Machine-learning estimates, not calculations

Q: What does ML-estimated HSE06 give for the O interstitial next to the Mg_Hf substitutional defect in monoclinic HfO2?
A: The pair binding energy at total charge -4 is -0.52 eV.

Q: What does ML-predicted HSE06 give for Al on the Ge sublattice and Cl occupying one O site on neighbouring sites in rutile GeO2?
A: The stabilization energy of the pair in Al_Ge(-1) + Cl_O(+1) → Al_Ge–Cl_O(0) is 0.66 eV.